compound, symmetry, case, theory, remark, result
strontium orthotitanate (Sr2TiO4), P4_122, "strontium hopping between interstitial positions, ion charge: 2, path: the easiest", ML-HSE06 on a learned potential's paths, -, migration barrier 0.26 eV
amorphous Sb58As11Se19In12, -, -, ML-r2SCAN+rVV10, a learned potential made the glass, formation energy -0.05 eV/atom
Be2MgO3, I-4m2, temperature: 300, ML-r²SCAN, -, mean lattice thermal conductivity with one isotope of each element at 300 K by the Boltzmann equation in r2SCAN 57 W/(m K)
Cu2MnC, Fm-3m, (211) surface, ML-r²SCAN, -, work function 4.31 eV
Mn2SiGe, P2_1/m, -, ML-r²SCAN, -, formation energy -0.14 eV per atom
MnY6S5, C2/m, (11-1) surface, ML-r²SCAN, -, work function 2.57 eV
PtZn in contact with Si (001), -, -, ML-r²SCAN, -, interface energy 0.18 J/m²
ZnTi3O7, Cc, -, ML-HSE, -, estimated band gap 4.10 eV
Co10FeH3, P6/mmm, -, "ML-r2SCAN, quasi-harmonic to first order", -, mean linear thermal expansion at 300 K by r2SCAN 12.3 10⁻⁶/K
Pt2HfSb2, P4/nmm, -, ML-r²SCAN, -, plasma frequency 3.62 eV
zinc hexafluorostannate (ZnSnF6), P-1, -, ML-r2SCAN+rVV10, -, bulk modulus 33.3 GPa
Bi5GaF6, R32, (02-27) surface, ML-r²SCAN, -, ionization potential 4.92 eV
Cd4TeSe2S, I-42m, Eu on Cd's site, ML-r2SCAN+rVV10 with HSE06 band edges, further charges may be stable, transition level above valence band (+1/0) 0.46 eV
ZnCdSi2O6, C2/c, (110) surface, an ML model of the study of adsorption in HSE06 (starting from r2SCAN's structures), -, adsorption energy of HCOO by HSE06 0.44 eV
monolayer PdSe2 on Ag(111), -, -, ML-r2SCAN+rVV10, -, unrelaxed work of separation 0.99 J/m²
PtSi3 on amorphous ZrO2, -, -, ML-r²SCAN, a learned potential made the glass, unrelaxed work of separation 2.27 J/m²
I41/amd Sn(101) on Fm-3m Rb2SnCl6(110), -, -, ML-r2SCAN+rVV10 with HSE06 band edges, this method failed a lab check, electron barrier 0.24 eV
Ga2Tl2Cs9Fr3Sb8, C2, temperature: 300, ML-r2SCAN+rVV10, -, mean lattice thermal conductivity with one isotope of each element at 300 K by the Boltzmann equation in r2SCAN 0.240 W/(m K)
Hf0.5Zr0.32Y0.18Ox glass, -, -, ML-r2SCAN+rVV10, a learned potential made the glass, Young's modulus 140 GPa
magnesium manganite (MgMn2O4), I4_1/amd, "v_{Mg}⁰ center, Mg-rich conditions", ML-r2SCAN+U, -, formation energy 6.81 eV
C15H14Cl2, P-1, -, ML-r2SCAN+rVV10, -, hole mass 6.7 m_e
"GaAs/In0.1875Al0.8125As0.875Sb0.125 heterostructure, coherently strained to (001)-oriented In0.5Al0.5P", -, -, ML-HSE06 + spin-orbit coupling, this method failed a lab check, electron barrier from the first layer into the second 0.16 eV
GaAl2LiSb2, Imm2, -, ML-r2SCAN+rVV10, -, shear modulus 31.2 GPa
Au3In in contact with ZnO (10-10), -, -, ML-r²SCAN, -, interface energy 0.52 J/m²